Estimated by a model fitted to DFT

ML-estimated HSE06 gives the complex formed by fluorine at an interstitial site and a lanthanum dopant on a hafnium site in ZrHfO4 (Pc) (ordered alloy phase) (remark: shallow levels aren't counted) a donor level (0/+) below Ec of 4.98 eV.
ML-predicted HSE06 gives the complex formed by a silicon dopant on a cadmium site and a phosphorus dopant on a cadmium site in CdTe (remark: shallow levels aren't counted) a transition level (+/3+) below Ec of 0.72 eV.
surrogate HSE06 predicts that the complex formed by hydrogen at an interstitial site and a nitrogen dopant on a silicon site in zinc-blende SiGe (F-43m) (ordered alloy phase) (remark: shallow levels aren't counted) has an acceptor level (-/0) below Ec of 0.06 eV.
ML-HSE06 gives the complex formed by a manganese dopant on a magnesium site and a germanium dopant on a magnesium site in MgO (remark: shallow levels aren't counted) a double acceptor level (2-/-) below Ec of 0.29 eV.
ML-predicted HSE06 gives the complex formed by a nitrogen dopant on a carbon site and a calcium dopant on a silicon site in 3C-SiC (F-43m) (remark: shallow levels aren't counted) a donor level (0/+) below Ec of 1.94 eV.
surrogate HSE06 gives the complex formed by a carbon dopant on an oxygen site and a beryllium dopant on a tin site in alpha-SnO (P4/nmm) (remark: shallow levels aren't counted) a transition level (3+/4+) below Ec of 0.47 eV.
surrogate HSE06 predicts that the complex formed by manganese at an interstitial site and substitutional nitrogen in Si (remark: shallow levels aren't counted) has a donor level (0/+) below Ec of 0.6 eV.
ML-predicted HSE06 gives Na on Ti's site next to interstitial K in rutile TiO2 (P42/mnm) (remark: shallow levels aren't counted) a transition level (2-/0) below Ec of 2.58 eV.
ML-HSE06 gives the complex formed by a nitrogen dopant on an oxygen site and a carbon dopant on a lanthanum site in A-type La2O3 (remark: shallow levels aren't counted) a transition level (4+/5+) below Ec of 3.76 eV.
ML-predicted HSE06 predicts that B on Ga's site next to interstitial Cr in CuAu-I ordered InGaAs2 (P-4m2) (an ordered alloy) (remark: shallow levels aren't counted) has a double donor level (+/2+) below Ec of 0.55 eV.
ML-HSE06 gives the complex formed by a fluorine dopant on an arsenic site and a carbon dopant on an arsenic site in GaAs (remark: shallow levels aren't counted) a donor level (0/+) below Ec of 0.39 eV.
ML-estimated HSE06 predicts that the complex formed by fluorine at an interstitial site and a scandium dopant on a silicon site in Si2N2O (Cmc21) (remark: shallow levels aren't counted) has a donor level (0/+) below Ec of 6.37 eV.
ML-HSE06 predicts that the complex formed by a phosphorus dopant on an oxygen site and a cadmium dopant on a hafnium site in HfO2 (Pca21) (remark: shallow levels aren't counted) has a transition level (3-/-) below Ec of 2.94 eV.
ML-estimated HSE06 gives the complex formed by beryllium at an interstitial site and a vacancy on the selenium sublattice in 2H-WSe2 (remark: shallow levels aren't counted) a donor level (0/+) below Ec of 0.75 eV.